Estimates, from a fitted model

For each compound: ML-estimated Young's modulus [GPa]; ML-estimated heat conductivity [W/(m K)]; ML-estimated enthalpy of formation [eV/at.]; ML-estimated bulk modulus [gigapascals]
MgSn2O5: 200 9.7 -2.2 159
Hf0.98Zr0.02O2: 270 7.2 -3.9 196
CaCo1.42Fe0.58P2 (space group I4/mmm): 160 16.6 -0.9 74
Cd3Na2CSeO8: 64 1.25 -1.5 67
Ti0.47Pd0.53 (space group P63/mmc): 110 13.6 -0.54 150
SrEu4: 19 1.41 -0.09 11.1
Sr8In12Ga10O41: 160 3.34 -2.4 144
NdMn1.32Co0.68Si2: 190 11.6 -0.65 106
Ti0.66Ta0.33V0.0095Nb0.0005C: 507 28.9 -0.9 273
Nb2RuC: 300 28.1 -0.46 257
AgC5HfMnNbTa: 320 11.7 -0.36 239
ZrBiIr: 160 6.5 -0.8 149
YZr3HS8: 80 1.29 -1.7 68
K2.76Rb0.24Nb3Ge2O13: 120 1.60 -2.5 96
Ta0.65Fe0.35: 250 16.5 -0.10 228
Ta0.3Fe0.7: 280 11.1 -0.14 231